According to ML-DFT-r2SCAN, AgCuHfS3 (Cmcm) has a mean polar LO phonon energy of 25.8 meV. According to ML-r²SCAN+rVV10 and r²SCAN, Sr2Ag2AsP (P-6m2) has a mean polar LO phonon energy of 24.1 meV. According to ML-r²SCAN+rVV10 and r²SCAN, Ag2ScAlSe4 (I-4) has a mean polar LO phonon energy of 29.6 meV. According to ML-DFT-r2SCAN, CdMg2S3 (Cc) has a mean polar LO phonon energy of 43.6 meV. At the ML-DFT-r2SCAN level, Na3Al4AgSe6S2 (P-1) shows a mean polar LO phonon energy of 25.4 meV. According to ML-DFT-r2SCAN, terbium oxide telluride (I4/mmm) has a mean polar LO phonon energy of 32.5 meV. According to ML-DFT-r2SCAN, NiTiSi2O7 (C2) has a mean polar LO phonon energy of 79.2 meV. At the ML-DFT-r2SCAN level, CdHgS2 (Cm) shows a mean polar LO phonon energy of 24.8 meV. At the ML-DFT-r2SCAN level, Sr2UZnCl9F (P-1) shows a mean polar LO phonon energy of 25.7 meV. According to ML-DFT-r2SCAN, KLiLu6Si5O20 (Pnnm) has a mean polar LO phonon energy of 60.7 meV. According to ML-DFT-r2SCAN, Pb2Bi2O7 (Cmc21) has a mean polar LO phonon energy of 44.6 meV. According to ML-DFT-r2SCAN, CaZn3(CO3)4 (R32) has a mean polar LO phonon energy of 49.4 meV. According to ML-DFT-r2SCAN, TiSn9O20 (C2/m) has a mean polar LO phonon energy of 73.8 meV. According to ML-DFT-r2SCAN, SrCaSi (Pnma) has a mean polar LO phonon energy of 27.4 meV. According to ML-DFT-r2SCAN, Rb4CaU3O12 (Im-3m) has a mean polar LO phonon energy of 59.9 meV. According to ML-r²SCAN+rVV10 and r²SCAN, GeHVO4 (P21/c) has a mean polar LO phonon energy of 78.1 meV.